1. CuBe4Zn3P5 (space group I4/mmm): ML-r²SCAN enthalpy of formation -0.19 eV/atom
2. WTiO$_5$ (space group #82): ML-r2SCAN+U+rVV10 enthalpy of formation -2.62 eV/atom
3. Co$_4$Ca (space group #87): ML-r²SCAN enthalpy of formation 0.13 eV/atom
4. Sr2PdSn(SO4)6 (space group R3): ML-HSEsol enthalpy of formation -1.62 eV/atom
5. ZnLa$_3$N (space group #221): ML-r²SCAN enthalpy of formation -0.73 eV/atom
6. Sc$_2$SrS$_3$ (space group #71): ML-r²SCAN enthalpy of formation -2.13 eV/atom
7. Be2Zn8Ni2Ir3 (space group P-6m2): ML-r²SCAN enthalpy of formation -0.26 eV/atom
8. RuNa$_5$O$_4$ (space group #12): ML-r²SCAN enthalpy of formation -1.38 eV/atom
9. Nb$_2$CaO$_6$ (space group #200): ML-r2SCAN+rVV10 enthalpy of formation -3.10 eV/atom
10. AlAgLa$_6$ (space group #139): ML-r²SCAN enthalpy of formation -0.15 eV/atom
11. Fe$_2$Ca$_3$O$_6$ (space group #139): ML-r2SCAN+U enthalpy of formation -2.56 eV/atom
12. NbAsO$_5$ (space group #62): ML-r2SCAN+rVV10 enthalpy of formation -2.09 eV/atom
13. MoAg$_2$Se$_4$ (space group #121): ML-r2SCAN+rVV10 enthalpy of formation -0.25 eV/atom
14. Cr3Mn2N (space group P41): ML-r²SCAN enthalpy of formation -0.20 eV/atom
15. CuRhSbSe4 (space group P4122): ML-HSE enthalpy of formation -0.39 eV/atom
16. Au$_2$Ag$_{14}$CuCo$_7$ (space group #99): ML-r2SCAN+rVV10 enthalpy of formation 0.13 eV/atom